Surrogate-model predictions

surrogate r2SCAN+rVV10 run on CaGeN2(001) with a NbAu2(11-20) overlayer (remark: this method failed a lab check: work of separation) finished: work of separation = 2.5 J/m2
surrogate r2SCAN+rVV10 run on KO(111) with a CuAl(10-1) overlayer (remark: this method failed a lab check: work of separation) finished: work of separation = 0.9 J/m2
surrogate r2SCAN+rVV10 run on rhombohedral Ga2O3(0001) with a CsO(010) overlayer finished: work of separation = 1.2 J/m2
surrogate r2SCAN+rVV10 run on CuAu(001) with a Hf2S(10-12) overlayer finished: work of separation = 3.7 J/m2
surrogate r2SCAN+rVV10 run on SrAgP(10-10) with a LuIr2(111) overlayer (remark: this method failed a lab check: work of separation) finished: work of separation = 2.3 J/m2
surrogate r2SCAN+rVV10 run on GeO2(110) (rutile structure) with a W(110) overlayer (remark: this method failed a lab check: a work of adhesion's change between two substrates) finished: work of separation = 2.1 J/m2
surrogate r2SCAN+rVV10 run on CaZn2As2(0001) with a V2AlC(0001) overlayer (remark: this method failed a lab check: work of separation) finished: work of separation = 2.7 J/m2
surrogate r2SCAN+rVV10 run on CdZnTe2(100) [zincblende (110)] with a ZrGeTe4(010) overlayer finished: work of separation = 0.2 J/m2